Surrogate-model predictions

1. zinc-blende InP, nearest-neighbor pair of a scandium atom occupying an indium site and chlorine replacing a phosphorus atom: ML-predicted HSE06 (remark: shallow levels aren't counted) +2/+1 thermodynamic level (from VBM) 1.07 eV
2. InGaZnO4 in P2/m, nearest-neighbor pair of a nitrogen atom occupying an oxygen site and aluminum at an indium site, an ordered alloy: ML-estimated HSE06 (remark: shallow levels aren't counted) +4/0 thermodynamic level (from VBM) 1.21 eV
3. bixbyite In2O3 in Ia-3, Ca_In-Na_i pair: surrogate HSE06 (remark: shallow levels aren't counted) energy of the +1/0 transition above the valence band top 0.32 eV
4. SiGe, ordered as zinc blende (the real alloy is random), Co on Ge's site next to La on Ge's site: estimated HSE06 (remark: shallow levels aren't counted) ε(0/-1) referenced to the valence band edge 0.75 eV
5. α-Al2O3, extra Ni atom between lattice sites as a nearest neighbour of a single Ti atom replacing Al: ML-estimated HSE06 (remark: shallow levels aren't counted) ε(+3/+2) above the valence band maximum 2.2 eV
6. germanium, interstitial Cu next to interstitial N: estimated HSE06 (remark: shallow levels aren't counted) transition level above valence band (+1/0) 0.09 eV
7. 4H-SiC in P63mc, complex of a Cr_Si substitution and indium substituting for carbon: estimated HSE06 (remark: shallow levels aren't counted) transition level above valence band (+3/+2) 0.03 eV
8. β-Ga2O3, B-on-Ga substitution and In substituting for Ga side by side: surrogate HSE06 (remark: shallow levels aren't counted) transition level above valence band (+1/0) 0.59 eV
9. B4 ZnO, Sc at a site normally held by Zn paired with Cr at an interstitial site at nearest-neighbour distance: ML-estimated HSE06 (remark: shallow levels aren't counted) transition level above valence band (+2/+1) 1.74 eV
10. monoclinic HfO2, nearest-neighbour pair of an extra K atom between lattice sites and a single F atom replacing O: surrogate HSE06 (remark: shallow levels aren't counted) ε(+2/0) referenced to the valence band edge 5.09 eV
11. wurtzite AlN, Si replacing an Al atom beside substitutional Mn on the Al sublattice: ML-predicted HSE06 (remark: shallow levels aren't counted) location of ε(+2/+1) above the valence band edge 0.78 eV
12. cubic Y2O3 in Ia-3, first-neighbour pair formed by the C interstitial and the Fe interstitial: estimated HSE06 (remark: shallow levels aren't counted) thermodynamic +6/+5 level above the valence band 1.32 eV